# Output of a DFT surrogate for real and hypothetical materials (not calculations)

According to ML-r2SCAN+rVV10, a neutral Ti monovacancy in TiFeOsSi (F4̄3m) (μ_Ti at the Ti-rich limit) has a ΔEf of 3.2 eV.
At the ML-r2SCAN level, a neutral Te monovacancy in yttrium monotelluride (YTe) (Fm3̄m) (μ_Te at the Te-rich limit) shows a ΔEf of 3.5 eV.
According to ML-r2SCAN, a neutral Ir monovacancy in Ba₄Ir₃S₁₀ (P2) (μ_Ir at the Ir-rich limit) has a ΔEf of 1.2 eV.
At the ML-r2SCAN+U level, a neutral Ba monovacancy in Ba₄AlCo₃H₂₀ (P1̄) (μ_Ba at the Ba-rich limit) shows a ΔEf of 5.0 eV.
According to ML-r2SCAN, a neutral Bi monovacancy in BiGa₃ (Pm3̄m) (μ_Bi at the Bi-rich limit) has a ΔEf of 0.3 eV.
According to ML-r2SCAN+rVV10, a neutral Ba monovacancy in Ba₅Ag₉Au₆ (Pm3̄m) (μ_Ba at the Ba-rich limit) has a ΔEf of 2.3 eV.
According to ML-r2SCAN, a neutral Ni vacancy in NiAl2S4 (Fd-3m) (Ni-rich) has a ΔEf of 1.6 eV.
According to ML-r2SCAN, a neutral Zn monovacancy in Zn₂PtAu₂F₁₄ (P2₁) (μ_Zn at the Zn-rich limit) has a ΔEf of 7.5 eV.
At the ML-r2SCAN level, a neutral O monovacancy in magnesium metaborate (MgB₂O₄) (P2₁) (μ_O at the O-rich limit) shows a ΔEf of 6.6 eV.
At the ML-r2SCAN level, a neutral Ca monovacancy in Rb₂MnCaSeS₃ (P2₁/c) (μ_Ca at the Ca-rich limit) shows a ΔEf of 6.2 eV.
At the ML-r2SCAN level, a neutral Ga vacancy in Cu2Ga3 (C2/c) (Ga-rich) shows a ΔEf of 0.4 eV.
According to ML-r2SCAN, a neutral Ru vacancy in Ru7PtO16 (Immm) (Ru-rich) has a ΔEf of 3.7 eV.
According to ML-r2SCAN, a neutral Mn monovacancy in Mn₃AsSe₂S₂ (C2) (μ_Mn at the Mn-rich limit) has a ΔEf of 2.4 eV.
At the ML-r2SCAN level, a neutral O monovacancy in Sr₃LaAl₃BaO₁₂ (Amm2) (μ_O at the O-rich limit) shows a ΔEf of 0.0 eV.
According to ML-r2SCAN, a neutral Sn monovacancy in MgPd₆Sn₄ (I4/mmm) (μ_Sn at the Sn-rich limit) has a ΔEf of 0.9 eV.
According to ML-r2SCAN, a neutral Ba monovacancy in BaSrNb₂O₇ (Immm) (μ_Ba at the Ba-rich limit) has a ΔEf of 10.0 eV.
At the ML-r2SCAN level, a neutral Se monovacancy in In₂GeSe₂ (R3m) (μ_Se at the Se-rich limit) shows a ΔEf of 2.4 eV.
According to ML-r2SCAN, a neutral Mg monovacancy in MgMoPt₂ (P4/mmm) (μ_Mg at the Mg-rich limit) has a ΔEf of 2.6 eV.
At the ML-r2SCAN level, a neutral O monovacancy in Rb₂PaSbO₆ (Fm3̄m) (μ_O at the O-rich limit) shows a ΔEf of 4.2 eV.
At the ML-r2SCAN level, a neutral Sc monovacancy in Sc₃Co₂Zn₃ (P6̄2m) (μ_Sc at the Sc-rich limit) shows a ΔEf of 2.5 eV.
According to ML-r2SCAN, a neutral Pt monovacancy in PtZnGa (P4/nmm) (μ_Pt at the Pt-rich limit) has a ΔEf of 1.6 eV.
At the ML-r2SCAN level, a neutral O monovacancy in La₂CoCrO₆ (P2₁/c) (μ_O at the O-rich limit) shows a ΔEf of 4.4 eV.
At the ML-r2SCAN level, a neutral Hf monovacancy in Hf₂GaGe (P2₁/m) (μ_Hf at the Hf-rich limit) shows a ΔEf of 2.8 eV.
According to ML-r2SCAN, a neutral Se monovacancy in SrZrTeSe₆ (P312) (μ_Se at the Se-rich limit) has a ΔEf of 0.7 eV.